Estimates, from a fitted model

Columns: ML-estimated modulus of compression [GPa]; ML-estimated shear modulus G [GPa]
Zn<sub>0.8</sub>Fe<sub>0.2</sub>Se: 60 25.3
V<sub>1.13</sub>Se<sub>0.71</sub>Te<sub>1.29</sub>: 41.6 17.7
Sb<sub>1.56</sub>Er<sub>0.44</sub>Se<sub>3</sub>: 41.4 19.7
Sr<sub>3</sub>(PS<sub>4</sub>)<sub>2</sub>: 38.4 19.4
Zn<sub>3</sub>Fe<sub>4</sub>Si<sub>3</sub>TeO<sub>12</sub>: 112 39.4
TiVP: 169 110
CoCs<sub>5</sub>O<sub>7</sub>Pr<sub>2</sub>: 42.9 15.6
CoGePbO<sub>4</sub>: 74 31.4